Surrogate-model predictions for known or invented materials

Y2Se3 (Fddd), (010) surface | ML-r²SCAN+rVV10 | ionization potential 5.50 eV
(0 1 1)-oriented Mg$_6$SnSi surface (Pmmn) | ML-r2SCAN meta-GGA | work function 3.52 eV
(2 1 1)-oriented Fr$_2$LiInCl$_6$ surface (Fm$\bar{3}$m) | ML-r2SCAN meta-GGA | ionization potential 7.00 eV
glassy (HfO$_2$)$_{0.817}$(ZrO$_2$)$_{0.136}$(Ta$_2$O$_5$)$_{0.047}$ | ML-r²SCAN with HSE06's shift (remark: a learned potential made the glass; this method failed a lab check) | predicted Tauc gap 5.10 eV